Output of a DFT surrogate.

ML-r²SCAN+rVV10 run on SrPTe3 homobilayer (remark: this method failed a lab check) finished: interfacial work of separation = 0.272 J/m^2
ML-r²SCAN+rVV10 run on SiCSO3F3 homobilayer (remark: this method failed a lab check) finished: interfacial work of separation = 0.142 J/m^2
ML-r²SCAN+rVV10 run on Co3Te4 homobilayer (remark: this method failed a lab check) finished: interfacial work of separation = 0.558 J/m^2
ML-r²SCAN+rVV10 run on TaS2Br2 homobilayer (remark: this method failed a lab check) finished: interfacial work of separation = 0.224 J/m^2
ML-r²SCAN+rVV10 run on HfBr homobilayer (remark: this method failed a lab check) finished: interfacial work of separation = 0.288 J/m^2
ML-r²SCAN+rVV10 run on Nb3TeCl7 homobilayer (remark: this method failed a lab check) finished: interfacial work of separation = 0.235 J/m^2
ML-r²SCAN+rVV10 run on Nb2AgSe4 homobilayer (remark: this method failed a lab check) finished: interfacial work of separation = 0.413 J/m^2
ML-r²SCAN+rVV10 run on AgAlAs2Se6 homobilayer (remark: this method failed a lab check) finished: interfacial work of separation = 0.271 J/m^2